# Machine-learning estimates for known or invented materials (not first-principles results)

When Cs2ZrW3O12 (210) [P4332, #212] (from the bulk band edges) is calculated with ML-DFT-r2SCAN, the ionisation energy is 7.4 eV.
When Tl2WO6 (111) [P2/c, #13] is calculated with ML-DFT-r2SCAN, the ionisation energy is 7.3 eV.
When the (011) surface of FeAs4 [C2221] is calculated with ML-r2SCAN+rVV10, the surface energy σ is 1.1 J/m^2.
When Pd9Bi2Te (001) [P4/mmm, #123] is calculated with ML-DFT-r2SCAN, the electron work function is 4.5 eV.
When amorphous 53SiO2·47PbO is calculated with ML-r2SCAN with HSE06's shift (remark: a learned potential made the glass; this method failed a lab check), the estimated Tauc band gap is 4.0 eV.
When Ru and La on each other's sites in La3RuC4 [Immm] (charge: 0) is calculated with ML-DFT-r2SCAN, the total energy change on exchanging the positions of two nearby atoms is 5.0 eV.
We ran ML-r2SCAN+rVV10 on Zn(0001)/Zr-terminated Zr2SnC(0001) (remark: this method failed a lab check) and found that its work of separation is 3.3 J/m^2.
We ran ML-DFT-HSE06 on V on Na's site in K5Na3Mo4O16 [P1] (remark: further charges may be stable) and found that its ε(+/0) − Ev is 4.7 eV.
When K3Re2OBr10 [P-1, #2] is calculated with ML-r2SCAN+rVV10, the bulk modulus K is 15 GPa.
We ran ML-DFT-r2SCAN on Li5Al3FeF17 (100) [P21, #4] and found that its surface energy σ is 0.6 J/m^2.
When Si replacing Hf (Si_Hf) in Ba2HfTiO6 [P4mm, #99] is calculated with ML-DFT-HSE06 (remark: further charges may be stable), the ε(0/−) − Ev is 3.9 eV.
We ran ML-r2SCANh on Zn6Pd3AuF19 [P-31m, #162] and found that its static k value is 8.
We ran ML-DFT-r2SCAN on crystalline Mo3PtC4 on amorphous HfO2 with 4.5 O/nm² between them (remark: a learned potential made the glass) and found that its work of separation with slabs frozen at the interface geometry is 2.9 J/m^2.
When Tc15H19SiO2 [P-1, #2] is calculated with ML-r2SCAN+rVV10, the estimated Eg is 0.0 eV.
When amorphous Si54La32Zr14 oxide is calculated with ML-r2SCAN+rVV10 (remark: a learned potential made the glass), the gravimetric density is 4.2 g/cc.
We ran ML-r2SCAN+rVV10 with HSE06 band edges on cubic NaCl(100) grown on tetragonal Ba2CaWO6(101), fit 4 and found that its valence band lineup (film measured from the substrate) is -1.4 eV.